Neural-network predictions for real and hypothetical materials.

Q: What does ML-HSE06, on the structure from r2SCAN give for Cd3Si2Ge4N10 (space group Pc)?
A: The high-frequency dielectric constant (HSE06) is 4.91.